- ZrUSnGeS2 in Amm2: ML-r²SCAN largest frequency gap in the phonon band structure 13 cm⁻¹
- SrSb in No. 194: ML-r²SCAN largest frequency gap in the phonon band structure 6 cm⁻¹
- Ba3Yb4O9 in R32: ML-r²SCAN largest frequency gap in the phonon band structure 28 cm⁻¹
- BaRhSe$_2$F in No. 123: ML-r2SCAN+rVV10 largest frequency gap in the phonon band structure 36 cm⁻¹
- ZrTi3O8 in Cmmm: ML-r²SCAN largest frequency gap in the phonon band structure 37 cm⁻¹
- ScGa$_2$MoO$_6$ in No. 15: ML-r2SCAN+U largest frequency gap in the phonon band structure 18 cm⁻¹
- ordered GaSb$_{0.75}$As$_{0.25}$ in No. 215: ML-r2SCAN+rVV10 largest frequency gap in the phonon band structure 12 cm⁻¹
- KAmSe$_4$ in No. 125: ML-r2SCAN+rVV10 largest frequency gap in the phonon band structure 53 cm⁻¹
- Cd$_4$AlPTe$_4$ in No. 113: ML-r2SCAN+rVV10 largest frequency gap in the phonon band structure 112 cm⁻¹
- ZFO in No. 74: ML-r²SCAN largest frequency gap in the phonon band structure 0 cm⁻¹
- BaCaPtO$_3$ in No. 12: ML-r²SCAN largest frequency gap in the phonon band structure 71 cm⁻¹
- AgZn4Ge4 in I4/mmm: ML-r²SCAN largest frequency gap in the phonon band structure 0 cm⁻¹